# Output of a DFT surrogate for materials that may not exist (not calculations)

We ran ML-r2SCAN+rVV10 on bilayer Pd2AsTe2 (remark: this method failed a lab check) and found that its W_sep is 0.524 J/m².

We ran ML-HSE06 hybrid DFT on Mg8STe7 [F-43m, #216] and found that its estimated band gap is 2.99 eV.

When intermetallic Fe2Co12Ir2Au5 [C2/m, #12] is calculated with ML-r2SCAN meta-GGA, the enthalpy of formation is 0.07 eV/atom.

When amorphous tantalum aluminum scandium silicon oxide (Al/(Ta+Al+Sc+Si) = 0.32, Sc/(Ta+Al+Sc+Si) = 0.22, Si/(Ta+Al+Sc+Si) = 0.08) is calculated with ML-r2SCAN meta-GGA (remark: a learned potential made the glass), the estimated band gap (tail states included) is 3.90 eV.

We ran ML-r2SCAN meta-GGA on amorphous Si80Sc11Y9 oxide (remark: a learned potential made the glass) and found that its per-atom formation energy is -3.05 eV/atom.

When a dilute Hf solute in rhenium [P6_3/mmc, #194] is calculated with ML-r2SCAN meta-GGA, the E_sol relative to the pure solute element is 0.28 eV.

When the (011) surface of CaTiNiPtBi2 [I212121] (from the bulk band edges) is calculated with ML-HSE06 hybrid DFT, the E_vac − E_VBM is 3.87 eV.

When Mn2Cr2AgO10 [C2/c] is calculated with ML-r2SCAN meta-GGA, the bulk modulus is 61 GPa.